Within ML-r2SCAN, AgScW2O8 (silver scandium tungsten oxide) (#13) (T = 300 K) is found to have an isotopically pure lattice thermal conductivity of 2.27 W/(m K).